# Estimates from a network trained on simulations for possibly hypothetical materials

When amorphous Al$_{0.86}$B$_{0.14}$O$_{0.644}$N$_{0.571}$ is calculated with ML-r2SCAN meta-GGA (remark: a learned potential made the glass), the static dielectric constant is 8.8.
We ran ML-r2SCAN meta-GGA on amorphous Ge$_{47}$As$_{16}$Te$_{30}$Se$_7$ (at.%) (remark: a learned potential made the glass) and found that its static dielectric constant is 25.7.
When amorphous Al$_{0.52}$Si$_{0.48}$O$_{0.982}$N$_{0.506}$ is calculated with ML-r2SCAN meta-GGA (remark: a learned potential made the glass), the static dielectric constant is 7.7.
When amorphous (ZrO$_2$)$_{0.571}$(Ta$_2$O$_5$)$_{0.253}$(HfO$_2$)$_{0.13}$(Nb$_2$O$_5$)$_{0.045}$ is calculated with ML-r2SCAN meta-GGA (remark: a learned potential made the glass), the static dielectric constant is 21.1.
When amorphous As31Ga35Te34 is calculated with ML-r2SCAN meta-GGA (remark: a learned potential made the glass), the static dielectric constant is 17.0.
We ran ML-r2SCAN meta-GGA on amorphous Al$_{39}$Te$_{61}$ (at.%) (remark: a learned potential made the glass) and found that its static dielectric constant is 12.4.
When amorphous (Ta$_2$O$_5$)$_{0.326}$(HfO$_2$)$_{0.45}$(La$_2$O$_3$)$_{0.225}$ is calculated with ML-r2SCAN meta-GGA (remark: a learned potential made the glass), the static dielectric constant is 20.3.
We ran ML-r2SCAN meta-GGA on amorphous Al$_{0.3}$B$_{0.29}$Si$_{0.21}$Zr$_{0.2}$O$_{0.682}$N$_{0.682}$ (remark: a learned potential made the glass) and found that its static dielectric constant is 10.7.
We ran ML-r2SCAN meta-GGA on amorphous Si$_{53}$Se$_{47}$ (at.%) (remark: a learned potential made the glass) and found that its static dielectric constant is 8.2.
When amorphous (HfO$_2$)$_{0.85}$(TiO$_2$)$_{0.08}$(ZnO)$_{0.07}$ is calculated with ML-r2SCAN meta-GGA (remark: a learned potential made the glass), the static dielectric constant is 19.8.
We ran ML-r2SCAN meta-GGA on amorphous Zn68Sn27Mg5 oxide (remark: a learned potential made the glass) and found that its static dielectric constant is 13.9.
We ran ML-r2SCAN meta-GGA on amorphous (HfO$_2$)$_{0.781}$(PbO)$_{0.177}$(Al$_2$O$_3$)$_{0.042}$ (remark: a learned potential made the glass) and found that its static dielectric constant is 19.3.